Machine-learning estimates, not calculations

P-3m1 Mg3Nb6O11(0001) on Fm-3m Na2O(110) | estimated r²SCAN+rVV10 | work of separation: 1.66 J/m²
I4/mcm Hf2Si(101) on Pm-3m YZn(110) | estimated r²SCAN+rVV10 | work of separation: 2.69 J/m²
Pm-3m ScPd3(100) on P4/nmm SnO(001) | estimated r²SCAN+rVV10 (remark: this method failed a lab check: work of separation) | work of separation: 2.07 J/m²
Fm-3m Co(100) on C2/m TaAs2(10-1) | estimated r²SCAN+rVV10 | work of separation: 2.62 J/m²
cubic LaMg2(110) deposited on cubic CsF(100) | estimated r²SCAN+rVV10 (remark: this method failed a lab check: work of separation) | work of separation: 0.58 J/m²
Ga(010) on Cu2O(111) (cuprite structure) | estimated r²SCAN+rVV10 (remark: this method failed a lab check: a work of adhesion's change between two substrates) | work of separation: 1.76 J/m²
rhombohedral BaGeF6(11-20) deposited on tetragonal SrO2(001) | estimated r²SCAN+rVV10 | work of separation: 0.43 J/m²
trigonal SiO2(10-10) deposited on trigonal Cs2PtC2(11-20) | estimated r²SCAN+rVV10 | work of separation: 1.41 J/m²
tetragonal Pt2Si(100) deposited on tetragonal CdSnAs2(100) | estimated r²SCAN+rVV10 (remark: this method failed a lab check: work of separation) | work of separation: 1.7 J/m²
Pmn21 Cu2CdGeS4(010) on C2/c LaNbO4(110) | estimated r²SCAN+rVV10 | work of separation: 0.61 J/m²
tetragonal BiOCl(001) deposited on monoclinic PbTi3O7(001) | estimated r²SCAN+rVV10 | work of separation: 0.29 J/m²
NiAl(110) on V2C(110) (ζ-Fe2N structure) | estimated r²SCAN+rVV10 (remark: this method has passed no lab check, and failed one on pairs that react) | work of separation: 3.59 J/m²
R-3m B13C2(01-12) on Cmc21 Bi2GeO5(100) | estimated r²SCAN+rVV10 (remark: this method failed a lab check: work of separation) | work of separation: 3.45 J/m²
P6222 NbGe2(0001) on Fd-3m C(111) | estimated r²SCAN+rVV10 (remark: this method failed a lab check: work of separation) | work of separation: 5.14 J/m²
inverse perovskite Ti3InN(100) deposited on orthorhombic BiInO3(110) | estimated r²SCAN+rVV10 (remark: this method failed a lab check: work of separation) | work of separation: 2.33 J/m²
trigonal ZrS2(0001) deposited on tetragonal Ba2ZnN2(101) | estimated r²SCAN+rVV10 | work of separation: 0.7 J/m²